ML-r²SCAN with HSE06's shift gives amorphous Si89Al11 oxynitride with 30% N (remark: a learned potential made the glass; this method failed a lab check) a predicted Tauc bandgap Eg of 5.6 eV.
ML-HSE06 + SOC predicts that the In0.5Al0.375Ga0.125As/Zn0.375Cd0.1875Mg0.4375S0.6875Se0.3125 heterojunction grown on InP(001) (remark: this method failed a lab check) has a valence-band offset (In0.5Al0.375Ga0.125As minus Zn0.375Cd0.1875Mg0.4375S0.6875Se0.3125) of 1.3 eV.